These calculated values have been blurred a little, so none is exact

{"formula": "4H-SiC", "sg": "P63mc", "case": "Ga on Si's site next to N on C's site", "xc": "approximate HSE06 hybrid DFT", "complex binding energy (neutral defects, positive means attraction) [eV]": 4.15}
{"formula": "zinc-blende ZnS", "sg": "F-43m", "case": "Ag on Zn's site next to Cl on S's site", "xc": "approximate HSE06 hybrid DFT", "complex binding energy (neutral defects, positive means attraction) [eV]": 3.43}
{"formula": "ordered Hf0.5Zr0.5O2", "sg": "Pc, no. 7", "case": "defect pair of Zr-site Al and Hf-site Al (Al_Zr–Al_Hf), alloy in an ordered configuration", "xc": "approximate HSE06 hybrid DFT", "complex binding energy (Al_Hf (q = -1) + Al_Zr (q = -1) -> (Al_Hf–Al_Zr) (q = -2), positive means attraction) [eV]": 0.59}
{"formula": "monoclinic ZrO2", "sg": "P2_1/c, no. 14", "case": "defect pair of Zr-site Hf and O-site C (Hf_Zr–C_O)", "xc": "approximate HSE06 hybrid DFT", "complex binding energy (neutral defects, positive means attraction) [eV]": 0.22}
{"formula": "α-quartz SiO2", "sg": "P3_221, no. 154", "case": "defect pair of O-site S and Si-site P (S_O–P_Si)", "xc": "approximate HSE06 hybrid DFT", "complex binding energy (P_Si (q = -1) + S_O (q = 0) -> (P_Si–S_O) (q = -1), positive means attraction) [eV]": 1.04}
{"formula": "β-Si3N4", "case": "defect pair of N-site O and Si-site C (O_N–C_Si)", "xc": "approximate HSE06 hybrid DFT", "remark": "C_Si–O_N(-7) can rearrange into a lower defect; the host may rearrange around C_Si–O_N(-7); C_Si–O_N(-7) may not be converged; some electrons of C_Si–O_N(-7) may be the host's own; C_Si(-4) can rearrange into a lower defect; some electrons of C_Si(-4) may be the host's own; C_Si(-4) may not be converged; the host may rearrange around O_N(-3); some electrons of O_N(-3) may be the host's own", "complex binding energy (EF at the CBM, positive means attraction) [eV]": 0.39}
{"formula": "MgO", "case": "defect pair of the Mg vacancy and O-site N (V_Mg–N_O)", "xc": "approximate HSE06 hybrid DFT", "remark": "N_O–v_Mg can rearrange into a lower defect", "complex binding energy (N_O (q = +1) + V_Mg (q = 0) -> (N_O–V_Mg) (q = +1), positive means attraction) [eV]": 3.95}
{"formula": "InP", "case": "defect pair of the In vacancy and In-site Si (V_In–Si_In)", "xc": "approximate HSE06 hybrid DFT", "remark": "Si_In–v_In can rearrange into a lower defect; v_In can rearrange into a lower defect", "complex binding energy (Si_In (q = +1) + V_In (q = -2) -> (Si_In–V_In) (q = -1), positive means attraction) [eV]": 0.56}